ML estimates for materials that may not exist:

Calculations on monolayer PtS2 on WSi2(110) with ML-r2SCAN+rVV10 yield an unrelaxed interfacial cleavage energy of 1.43 J m⁻². With ML-r2SCAN+rVV10, we obtain for Si₀.₇₈Ge₀.₂₂O₀.₃N₁.₁₃ glass (remark: a learned potential made the glass) a ρ of 3.35 g cm⁻³.